Estimated by a model fitted to DFT

estimated r2SCAN+rVV10 run on P42/mnm Ti2N(111) on Pm-3m TiIr3(110) finished: work of separation = 5.74 J m⁻²
estimated r2SCAN+rVV10 run on Pm-3m MgAu(100) on P-4m2 HgCdTe2(001) [zincblende (100)] (remark: this method failed a lab check: work of separation) finished: work of separation = 1.22 J m⁻²
estimated r2SCAN+rVV10 run on CoSn2(101) [I4/mcm]/Ba2Nb5O9(001) [P4/mmm] junction finished: work of separation = 1.1 J m⁻²
estimated r2SCAN+rVV10 run on Ce(001) bonded to YB6(111) (remark: this method has passed no lab check, and failed one on pairs that react) finished: work of separation = 2.36 J m⁻²
estimated r2SCAN+rVV10 run on ZrRh3(100) [Pm-3m]/HfIr3(111) [Pm-3m] junction finished: work of separation = 4.85 J m⁻²
estimated r2SCAN+rVV10 run on FeCo(110) [Pm-3m]/LaPt2(110) [Fd-3m] junction finished: work of separation = 3.17 J m⁻²
estimated r2SCAN+rVV10 run on LaSe(100) [Fm-3m]/PtGe2(110) [Pnnm] junction finished: work of separation = 1.65 J m⁻²
estimated r2SCAN+rVV10 run on Fm-3m Pt(100) on Fm-3m ThN(111) finished: work of separation = 5.72 J m⁻²
estimated r2SCAN+rVV10 run on I41md TaAs(101) on R-3m RbLuS2(0001) (remark: this method failed a lab check: work of separation) finished: work of separation = 0.48 J m⁻²
estimated r2SCAN+rVV10 run on SrMg2Sb2(0001) [P-3m1]/BaZrO3(110) [Pm-3m] junction finished: work of separation = 0.99 J m⁻²
estimated r2SCAN+rVV10 run on VH2(111) [Fm-3m]/RuAl(100) [Pm-3m] junction finished: work of separation = 4.39 J m⁻²
estimated r2SCAN+rVV10 run on P4/nmm SmSF(001) on R-3m RbSmS2(10-14) finished: work of separation = 0.48 J m⁻²
estimated r2SCAN+rVV10 run on GeTe(110) [Fm-3m]/LaLuO3(100) [Pnma] junction finished: work of separation = 1.04 J m⁻²
estimated r2SCAN+rVV10 run on Im-3m Fe(111) on Fd-3m C(111) (remark: this method failed a lab check: work of separation) finished: work of separation = 3.98 J m⁻²
estimated r2SCAN+rVV10 run on Co2FeSi(110) [Fm-3m]/SrNb2O6(010) [P2_1/c] junction (remark: this method failed a lab check: work of separation) finished: work of separation = 1.47 J m⁻²
estimated r2SCAN+rVV10 run on Nb5Se4(110) [I4/m]/SrY2O4(001) [Pnma] junction (remark: this method failed a lab check: work of separation) finished: work of separation = 0.87 J m⁻²